Rough figures, taken from calculations and perturbed at random

crystal & system & functional & remark & binding energy (positive if they attract) (Fermi level at the conduction band's bottom) [eV] \\
\hline
monoclinic HfO2 & Sn on Hf's site next to interstitial F & approximate HSE06 & Sn_Hf–F_i can rearrange into a lower defect; F_i can rearrange into a lower defect & 0.2 \\